Predictions of a model fitted to DFT for possibly hypothetical materials:

- Cs6Na4Si2Hg3H24 in Cmcm: ML-r2SCANh predicted direct band gap 3.7 eV
- Sr3Te2Br2 in R-3m: ML-HSE06 predicted direct band gap 3.6 eV
- (O2)Sb(Sr2)F6 in P-1: ML-HSE06 predicted direct band gap 4.5 eV
- S3H10Cl2P2Pt in Pbcm: ML-r2SCAN+rVV10 predicted direct band gap 2.6 eV
- K2Ga2O(PO4)2 in P-1: ML-HSE06 predicted direct band gap 6.1 eV
- C6H6P6 in P2_1/c: ML-r2SCAN+rVV10 predicted direct band gap 2.4 eV
- La2RuCrO6 in P-1: ML-HSE06 predicted direct band gap 1.8 eV
- Sr5TeS4 in I4/m: ML-r2SCAN+rVV10 predicted direct band gap 2.7 eV